Pnnm FeSe2(001) on Pm-3m SrTiO3(110) by ML-r2SCAN+rVV10 with HSE06 band edges => valence band offset (FeSe₂ relative to SrTiO₃) 2.41 eV
IrCdF₆ (R3̄), T = 300 K by ML-DFT (r2SCAN) => isotopically pure κph 2.45 W/(m K)
CuCdGeO4 (Imma), (001) surface by an ML model of the study of adsorption in HSE06 (starting from r2SCAN's structures) => HSE06-calculated fluorine adsorption energy ΔE_F 0.92 eV
ScAg/GaP (110) interface by ML-DFT (r2SCAN) => interfacial energy γ -1.03 J m⁻²